Estimates for ideal, clean interfaces

* Pm-3m NbRh3(111) on Pnma LaGaO3(110): ML-predicted r2SCAN+rVV10 (remark: this method failed a lab check: work of separation) work of separation W_sep 1.94 J m-2
* ZrN(100) grown on Y2Si2O7(110): ML-predicted r2SCAN+rVV10 (remark: this method failed a lab check: work of separation) work of separation W_sep 1.28 J m-2